Properties predicted by machine learning for real and hypothetical materials.

Task: estimate the ML-r2SCAN+rVV10 result for P63/mmc Pm(0001) on Pm-3m AuZn(111) (remark: this method failed a lab check).
Answer: ideal work of separation (W_sep) 3.09 J m⁻²

Task: estimate the ML-r2SCAN+rVV10 with HSE06 band edges result for Al_Sn in ordered MgSn0.5Si0.5As2 in I-4, no. 82 (at the defect's most favorable μ limit) (remark: further charges may be stable).
Answer: E_form (E_F at midgap) 0.24 eV

Q: What does ML-r2SCAN give for HgIn2O4 in Pnma (remark: without LO-TO splitting)?
A: The maximum zone-center phonon frequency (no LO-TO splitting) is 652 cm⁻¹.

Q: What does ML-r2SCAN give for melt-quenched amorphous Si0.5Hf0.42Sr0.08O1.169N0.501 (remark: a learned potential made the glass)?
A: The predicted energy gap including band tails is 3.21 eV.

Task: estimate the ML-HSE06 result for CuCrZrS4 in P2/m, no. 10.
Answer: predicted energy band gap 0.95 eV

Q: What does ML-r2SCAN give for crystalline TiAlN2 on amorphous SiO2 (remark: a learned potential made the glass)?
A: The unrelaxed W_ad is 1.21 J m⁻².

Task: estimate the ML-r2SCAN result for crystalline Hf3YC4/a-HfSiO4 (remark: a learned potential made the glass; this method failed a lab check).
Answer: eWF 3.93 eV

Task: estimate the ML-HSE06 + SOC result for Si0.3125Ge0.6875/Si0.71875Ge0.28125 on Ge(001) (remark: this method failed a lab check).
Answer: hole barrier from Si0.3125Ge0.6875 into Si0.71875Ge0.28125 0.20 eV